Surrogate-model predictions

Calculations on antisite zirconium on the oxygen sublattice adjacent to fluorine substituting for oxygen in m-ZrO2 with ML-HSE06 hybrid DFT yield a pairing energy (F(O) (q = +1) + Zr(O) (q = 0) → (F(O)-Zr(O)) (q = +1), positive if bound) of 0.44 eV. Calculations on Cl on O's site next to Hf on Y's site in cubic Y2O3 (Ia-3) with ML-predicted HSE06 hybrid DFT yield a pairing energy (Cl(O) (q = +1) + Hf(Y) (q = +1) → (Cl(O)-Hf(Y)) (q = +2), positive if bound) of -0.09 eV. With ML-predicted HSE06 hybrid DFT, we obtain for an interstitial lithium atom adjacent to an interstitial hydrogen atom in monoclinic HfO2 (P21/c) a pairing energy (H(i) (q = +1) + Li(i) (q = +1) → (H(i)-Li(i)) (q = +2), positive if bound) of -0.09 eV. Calculations on an interstitial vanadium atom adjacent to tin substituting for aluminum in 2H-AlN with ML-HSE06 hybrid DFT yield a pairing energy (Sn(Al) (q = +1) + vanadium(i) (q = 0) → (Sn(Al)-vanadium(i)) (q = +1), positive if bound) of 0.76 eV. With estimated HSE06 hybrid DFT, we obtain for oxygen substituting for arsenic adjacent to cadmium substituting for gallium in zincblende GaAs a pairing energy (neutral defects, positive if bound) of 2.06 eV. Calculations on lanthanum substituting for hafnium adjacent to carbon substituting for oxygen in HfSiO4 (I41/amd) with ML-estimated HSE06 hybrid DFT yield a pairing energy (neutral defects, positive if bound) of 3.2 eV. With ML-predicted HSE06 hybrid DFT, we obtain for oxygen substituting for tellurium adjacent to calcium substituting for zinc in ZnTe (zinc telluride) (F-43m) a pairing energy (Ca(Zn) (q = 0) + O(Te) (q = 0) → (Ca(Zn)-O(Te)) (q = 0), positive if bound) of 0.72 eV. With surrogate HSE06 hybrid DFT, we obtain for an interstitial potassium atom adjacent to substitutional zinc in diamond cubic Si (Fd-3m) a pairing energy (Zn(Si) (q = -2) + K(i) (q = +1) → (Zn(Si)-K(i)) (q = -1), positive if bound) of 1.08 eV. With ML-estimated HSE06 hybrid DFT, we obtain for Zn on Ge's site next to Zn on Ge's site in diamond-cubic Ge (Fd-3m) a pairing energy (neutral defects, positive if bound) of -0.11 eV. Calculations on Fe on B's site next to a vacancy of N in h-BN (P63/mmc) with surrogate HSE06 hybrid DFT yield a pairing energy (Fermi level in the middle of the gap, positive if bound) of 3.96 eV. With ML-predicted HSE06 hybrid DFT, we obtain for tellurium substituting for oxygen adjacent to scandium substituting for titanium in anatase (TiO2) a pairing energy (Sc(Ti) (q = -1) + Te(O) (q = 0) → (Sc(Ti)-Te(O)) (q = -1), positive if bound) of 0.1 eV. Calculations on P on In's site next to Ta on In's site in zinc-blende InP (F-43m) with surrogate HSE06 hybrid DFT yield a pairing energy (neutral defects, positive if bound) of 0.52 eV.